Surrogate-model predictions

| crystal | case | functional | migration barrier [eV] |
|---|---|---|---|
| GaAs | diffusion of interstitial S, q=+2 | ML-estimated r2SCAN meta-GGA | 1.25 |